Neural-network predictions for materials that may not exist (not simulated directly)

ML-r²SCAN+rVV10 run on AlF3 in R-3c, rhombohedral, (01-12) surface finished: specific surface energy = 1.1 J m⁻²
ML-r²SCAN+rVV10 run on Cu2HgGeTe4 in I-42m, (112) surface finished: specific surface energy = 0.5 J m⁻²
ML-r²SCAN run on Be4Hf3Al5O16 in P1, triclinic, (01-2) surface finished: specific surface energy = 1.4 J m⁻²
ML-r²SCAN+rVV10 run on Zn2Sn2SbN3 in C2, monoclinic, (11-1) surface finished: specific surface energy = 1.0 J m⁻²
ML-r²SCAN+rVV10 run on RbLaTa2O7 in P4/mmm, (001) surface finished: specific surface energy = 0.4 J m⁻²
ML-r²SCAN run on ZnV4O11 in C2/m, monoclinic, (101) surface finished: specific surface energy = 0.4 J m⁻²
ML-r²SCAN run on Zn15BeTe8S8 in C2, monoclinic, (201) surface finished: specific surface energy = 0.4 J m⁻²
ML-r²SCAN run on CdSc22TcTe24S24 in P1, triclinic, (010) surface finished: specific surface energy = 0.2 J m⁻²